Calculated results with some random noise added

zircon (ZrSiO$_{4}$), aluminum–nitrogen complex ($\mathrm{Al_{Si}}$–$\mathrm{N_{O}}$) | approximate hybrid DFT (HSE06) | transition level above valence band (-1/-2) 2.69 eV
wurtzite GaN in P6$_{3}$mc, vacancy–hydrogen complex ($\mathrm{V_{Ga}}$–$\mathrm{H_{i}}$) | approximate hybrid DFT (HSE06) | transition level above valence band (-1/-2) 2.14 eV
anatase TiO$_{2}$, interstitial germanium ($\mathrm{Ge_{i}}$) diffusion, net charge +4 | approximate hybrid DFT (HSE06) | migration barrier (in all three dimensions) 1.36 eV
A-type La$_{2}$O$_{3}$, vacancy–hydrogen complex ($\mathrm{V_{O}}$–$\mathrm{H_{i}}$) | approximate hybrid DFT (HSE06) (remark: the atom fills the vacancy) | transition level above valence band (+3/+1) 2.48 eV